Estimates for ideal, clean interfaces

{"compound": "P-3m1 Ta2C(0001) on P63/mcm Y5Si3(0001)", "method": "surrogate r2SCAN+rVV10", "work of separation [J/m²]": 3.6}
{"compound": "film of Co₂MnSi(110) on BaMoO₃(100)", "method": "surrogate r2SCAN+rVV10", "work of separation [J/m²]": 2.1}
{"compound": "film of Bi(0001) on W₂B(101)", "method": "surrogate r2SCAN+rVV10", "work of separation [J/m²]": 2.1}
{"compound": "P4/mmm PdHg(110) on Fm-3m Ca(100)", "method": "surrogate r2SCAN+rVV10", "work of separation [J/m²]": 1.9}
{"compound": "film of Zr₃Si(100) on TmTl(100)", "method": "surrogate r2SCAN+rVV10", "work of separation [J/m²]": 3}
{"compound": "film of YbPd(111) on LaCuOS(102)", "method": "surrogate r2SCAN+rVV10", "remark": "this method failed a lab check: work of separation", "work of separation [J/m²]": 1.4}
{"compound": "film of CaMg₂N₂(0001) on PbS(100)", "method": "surrogate r2SCAN+rVV10", "work of separation [J/m²]": 0.8}
{"compound": "film of SmRh(111) on LuPd(110)", "method": "surrogate r2SCAN+rVV10", "work of separation [J/m²]": 2.8}
{"compound": "P63/m Ti3Se4(10-10) on Fd-3m YNi2(110)", "method": "surrogate r2SCAN+rVV10", "work of separation [J/m²]": 2.1}
{"compound": "film of Nb₅Se₄(110) on MnAs(10-10)", "method": "surrogate r2SCAN+rVV10", "work of separation [J/m²]": 0.8}
{"compound": "film of Sn(100) on TbTe(100)", "method": "surrogate r2SCAN+rVV10", "work of separation [J/m²]": 0.9}
{"compound": "C2/m CuAl(11-2) on Fd-3m LiZn(100)", "method": "surrogate r2SCAN+rVV10", "work of separation [J/m²]": 2}